Estimated by a model fitted to DFT

zinc-blende GaAs (space group F-43m), Si substituting for Ga directly beside a single F atom replacing As by ML-predicted HSE06 (remark: shallow levels aren't counted) -> +3/+1 charge-state transition energy above the VBM 0.33 eV
sphalerite-type CdTe, nearest-neighbour configuration of As at a site normally held by Te and a single Sn atom replacing Cd by ML-HSE06 (remark: shallow levels aren't counted) -> +1/-1 charge-state transition energy above the VBM 1.23 eV
polar orthorhombic HfO2, complex of the Nb_Hf substitutional defect and a single Al atom replacing Hf at nearest-neighbour separation by ML-HSE06 (remark: shallow levels aren't counted) -> position of the +1/0 level above the VBM 0.86 eV
4H-SiC, vacancy on the Si sublattice and Ga on the C sublattice on neighbouring sites by ML-predicted HSE06 (remark: shallow levels aren't counted) -> E(0/-1) − E_VBM 1.28 eV
CaF2 (space group Fm-3m), Hf substituting for Ca paired with a Ca interstitial by ML-predicted HSE06 (remark: shallow levels aren't counted) -> +4/+3 thermodynamic level (from VBM) 6.57 eV
zinc-blende ZnSe, H_i interstitial beside an extra, interstitial fluorine atom by surrogate HSE06 (remark: shallow levels aren't counted) -> transition level above valence band (0/-2) 2.32 eV
β-Ga2O3, single Ga vacancy with Te on the O sublattice as its nearest neighbour by ML-HSE06 (remark: shallow levels aren't counted) -> position of the -1/-3 level above the VBM 3.31 eV
wurtzite GaN, vanadium interstitial defect adjacent to selenium on the nitrogen site by surrogate HSE06 (remark: shallow levels aren't counted) -> E(2+/3+) - E$_{VBM}$ 1.53 eV